Estimates, from a fitted model

# ML-estimated electrical resistivity [μΩ cm]; ML-estimated coefficient of thermal expansion [ppm/°C]; ML-estimated volume per atom [Å³]; ML-estimated melting point [kelvins]
Nb0.885B1.98Te0.02, 14.6, 7.4, 9.03, 3251
HfC0.7736N0.1934, 28.8, 7.3, 12.47, 3986
Tl2Pt2.85Hg0.15, 88, 12.0, 19.23, 1243
Li24 Si11 Zn6 Zr2, 133, 20.0, 15.67, 1126
GdAl0.7Si1.3, 70, 10.8, 20.3, 1668
Co7Se8, 128, 14.0, 15.82, 1247
Co5 Nb1, 36.7, 9.8, 12.17, 1655
Na1 Os2 S6, 257, 13.6, 18.35, 1192
P7 Ru12 Sc2, 87, 9.8, 13.71, 1978
Zr0.9Ta0.1N0.964, 23.6, 7.8, 11.93, 3203
Al1 Ca1 Ga1, 31.6, 17.6, 22.4, 1186
Ag3 Pr2 Sb3, 53, 15.9, 24.5, 1410
Ag1 As1 Ge1 Zr1, 75, 12.0, 18.31, 1477
Al1 C1 Y3, 103, 8.5, 22.7, 1878
In1 Pd2, 19.9, 14.9, 16.10, 1469
Ca4 O1 Pd2, 24.4, 19.4, 22.2, 1232
Zr0.75Hf0.25C0.87, 39.0, 6.8, 13.48, 3514
NbAl0.9Cu1.1, 53, 10.5, 14.69, 1587
C12 Cr4 Si3 Y4 Zr9, 94, 9.1, 14.02, 2435
hexagonal Al1 C1 In1 Ti1 (space group No. 194), 33.9, 10.4, 14.91, 1746
Ag1 Pt2 Yb2, 33.5, 13.4, 19.81, 1593
Ta6Ga16Rh7, 120, 11.3, 15.04, 1488
hexagonal Ru0.51Rh0.49 (space group No. 194), 8.7, 7.3, 13.59, 2270
B2 C1 Nd1 Rh2, 61, 7.6, 12.57, 1984